PdS₂(001)/Si(100), lattice match 3 by ML-r²SCAN+rVV10 (remark: this method failed a lab check) → work of interfacial separation 1.15 J m⁻²
Pm-3n Nb3Ge(100) on I-42d CuInSe2(103), fit 2 by ML-r²SCAN+rVV10 (remark: this method failed a lab check) → work of interfacial separation 2.67 J m⁻²
Pbcn Mo2C(101) on Fddd BaAu2P4(001) by ML-r²SCAN+rVV10 (remark: this method failed a lab check) → work of interfacial separation 3.15 J m⁻²
SrBi₂O₄(100)/Pt₂B(0001), lattice match 3 by ML-r²SCAN+rVV10 (remark: this method failed a lab check) → work of interfacial separation 1.08 J m⁻²
LaAsTe(101)/hexagonal MoTe₂(0001) by ML-r²SCAN+rVV10 (remark: this method failed a lab check) → work of interfacial separation 0.35 J m⁻²
AgInS₂(110)/monoclinic Ga₂O₃(100) by ML-r²SCAN+rVV10 (remark: this method failed a lab check) → work of interfacial separation 0.50 J m⁻²
SrO(100)/AlP(110) by ML-r²SCAN+rVV10 (remark: this method failed a lab check) → work of interfacial separation 0.90 J m⁻²
Cu₃Ge(100)/Ir₃Si(001) by ML-r²SCAN+rVV10 (remark: this method failed a lab check) → work of interfacial separation 4.15 J m⁻²